<!-- TaCu2AgS4 ML-estimated smallest direct gap: 2.4 eV -->

H16PdC4Se4N8Cl2 is associated with an ML-estimated direct energy gap of 3.71 eV.